formula & space group & system & method & remark & result \\
\hline
Pt$_5$Ga$_3$ & #55 & Ga and Pt on each other's sites, charge: 0 & ML-r2SCAN & - & site-exchange energy for two neighboring atoms 1.21 eV \\
Fr$_3$ThSi$_4$Se$_8$ & #44 & - & ML-r²SCAN+rVV10 & - & electron band mass 0.90 mₑ \\
amorphous Zr64Ge24Ni12 oxide & - & - & ML-r²SCAN+rVV10 & a learned potential made the glass & ρ 5.23 g/cm³ \\
ordered K$_{0.25}$Rb$_{0.75}$Cr$_3$Se$_3$ & #176 & - & ML-r2SCAN & - & G 13.9 GPa \\
P-6m2 WN(10-10) on Fm-3m CdF2(110) & - & - & ML-r²SCAN+rVV10 with HSE06 band edges & this method failed a lab check & barrier height Φ$_{Bn}$ 0.32 eV \\
amorphous SiO2/HfO2 with an oxide layer of 75% Ga and 25% Yb & - & - & ML-r2SCAN & a learned potential made the glass; this method failed a lab check; the HfO2 is largely crystalline & ΔV$_{th}$ 0.040 V \\
ZnCrF$_5$ & #15 & - & ML-r²SCAN+U and PBEsol+U & - & electronic contribution to the dielectric constant 2.59 \\
ZnNiP$_2$S$_6$ & #4 & - & ML-r²SCAN+rVV10 & - & hole effective mass 2.33 mₑ \\
Zr$_{17.4}$Ta$_{10.1}$Ti$_{4.1}$O$_{68.4}$ glass & - & - & ML-r²SCAN+rVV10 & a learned potential made the glass & ρ 6.22 g/cm³ \\
SrPbS$_2$ & #166 & - & ML-r²SCAN+rVV10 & - & estimated electronic band gap 2.23 eV \\
magnesium metaphosphate (MgP$_2$O$_6$) & #15 & - & ML-r²SCAN and HSE06 & - & ε$_s$ 5.29 \\
NiTe$_6$RuPt$_6$Rh$_2$ & #123 & - & ML-r2SCAN & - & bulk elastic modulus 140 GPa \\
strontium metaborate (SrB$_2$O$_4$) & #66 & (011) slab & ML-r2SCAN & - & γ$_{surf}$ 0.51 J m-2 \\
Ba$_2$Sr$_6$CaS$_9$ & #2 & - & ML-HSE06 & - & electronic contribution to the dielectric constant 4.27 \\
Li$_{25.6}$Al$_{24.6}$O$_{49.7}$ glass & - & - & ML-r²SCAN+rVV10 & a learned potential made the glass & Young modulus 102 GPa \\
Mg$_4$O$_3$(OH)$_2$ & #164 & - & ML-r²SCAN+rVV10 & - & estimated electronic band gap 5.04 eV \\